A fitted model's guesses for real and hypothetical materials.

When V$_5$Cr$_2$Co$_5$Ru$_8$ in P4/mmm is calculated with ML-DFT (r2SCAN), the stiffness coefficient c$_{13}$ is 175 GPa.